Estimated by a model fitted to DFT

HfO2 (Pca2_1), defect pair of a substitutional sodium impurity at the hafnium site and a substitutional lanthanum impurity at the hafnium site by ML-DFT-HSE06 -> binding energy (positive if they attract) (Fermi level at mid-gap) -0.3 eV
4H-SiC (P6_3mc), cobalt hopping between interstitial positions, net charge 0 by estimated DFT-r2SCAN -> migration barrier 1.57 eV